Ca6As2N in P21/c by ML-r2SCAN → predicted band gap Eg 0.0 eV
orthorhombic LiIrS₄ in P222₁, No. 17 by ML-HSE06 → predicted band gap Eg 1.9 eV
triclinic ZnCr₂NiO₈ in P1̄, No. 2, at 300 K by ML-r2SCAN → κ_lat without phonon-isotope scattering 2.7 W m⁻¹ K⁻¹
orthorhombic MgBeP₄O₁₂ in C222₁, No. 20, neutral vacancy on the oxygen sublattice, O-rich by ML-r2SCAN → formation energy E_f 4.0 eV
monoclinic Fe₇As₁₇ (241̄) in C2/m, No. 12 by ML-r2SCAN → work function 4.9 eV
PbTi₃O₇(001) with a TiGe₂(010) overlayer by ML-r2SCAN+rVV10 with HSE06 band edges (remark: this method failed a lab check) → ΦBn 0.7 eV
amorphous Mo90Nb10 oxide by ML-r2SCAN+rVV10 (remark: a learned potential made the glass) → elastic modulus 42 GPa
Ba₃MgNb₂O₉(112̄0) with a Cu(110) overlayer by ML-r2SCAN+rVV10 with HSE06 band edges (remark: this method failed a lab check) → ΦBn 0.5 eV
rhombohedral Re₇Co in R3̄m, No. 166 by ML-PBEsol → shear modulus G 174 GPa
monoclinic Sc₂CoPd₃ in Cm, No. 8 by ML-r2SCAN → predicted band gap Eg 0.0 eV
amorphous SiO2/HfO2 with an oxide layer of 50% Sc and 50% Yb by ML-r2SCAN (remark: a learned potential made the glass; this method failed a lab check; the HfO2 is largely crystalline) → shift in threshold voltage -0.18 V
orthorhombic Yb₃Ga in Pnma, No. 62 by ML-r2SCAN → heat of formation -0.4 eV/atom
amorphous 72Al₂O₃-28Y₂O₃ (mol%) by ML-r2SCAN with HSE06's shift (remark: a learned potential made the glass; this method failed a lab check) → predicted Tauc gap 5.8 eV
monoclinic NbZr₂Ir₂PdAl₃ in Cm, No. 8 by ML-r2SCAN → bulk elastic modulus 175 GPa
amorphous 70.1SnO₂–26.8TiO₂–3.1Al₂O₃ (mol%) by ML-r2SCAN+rVV10 (remark: a learned potential made the glass) → elastic modulus 129 GPa
amorphous 70Ta₂O₅–22Al₂O₃–8Nb₂O₅ (mol%) by ML-r2SCAN with HSE06's shift (remark: a learned potential made the glass; this method failed a lab check) → predicted Tauc gap 4.6 eV
GaP/InₓGa₁₋ₓSb (x = 0.5) heterostructure, coherently strained to (001)-oriented InAs₀.₇₅Sb₀.₂₅ by ML-HSE06 + spin-orbit coupling (remark: this method failed a lab check) → conduction band discontinuity ΔEc (positive if higher in In₀.₅Ga₀.₅Sb) 0.6 eV
tetragonal Co₂TeO₆ (101) in P4₂/mnm, No. 136 by an ML model of the study of adsorption in HSE06+D4 (starting from r2SCAN+rVV10's structures) → O adsorption energy (HSE06+D4) 3.0 eV
tetragonal NdYSc₂O₆ in I4̄m2, No. 119 by ML-PBEsol+U, on the structure from r2SCAN+U → ε∞ 4.7
hexagonal Mg₂CdAs₂ (101̄1) in P6₃/m, No. 176, from the bulk band edges by ML-r2SCAN → VBM depth below vacuum 4.4 eV
tetragonal Na₄Cu₂S₃ in I4₁/a, No. 88, neutral vacancy on the sulfur sublattice, S-rich by ML-HSE06+D3 → formation energy E_f 3.8 eV
rhombohedral BaGa₂Br₆ in R3, No. 146 by ML-r2SCAN+rVV10 → effective mass of a hole (m*h) 2.9 m₀
P6422 TaSi2(0001) on P-6m2 WC(11-20) by ML-r2SCAN+rVV10 (remark: this method failed a lab check) → interface separation energy 4.8 J m-2
C2H7Cl2NiHfO2 in C2/c by ML-HSE06 → predicted band gap Eg 4.4 eV